ML-r²SCAN+rVV10 gives K-Y metallic glass (22 at.% Y, balance K, mass density 2.589 g cm⁻³) (remark: a learned potential made the glass) a Young's modulus of 29.8 GPa. ML-r²SCAN+rVV10 predicts that amorphous As25Nb23Sn12Te40 (remark: a learned potential made the glass) has a Young's modulus of 35.0 GPa. ML-r²SCAN+rVV10 predicts that amorphous Sb33Se50Te17 (remark: a learned potential made the glass) has a Young's modulus of 20.0 GPa. ML-r²SCAN+rVV10 gives amorphous lead titanium hafnium oxide (Pb0.4Ti0.32Hf0.28O1.6) (remark: a learned potential made the glass) a Young's modulus of 67 GPa.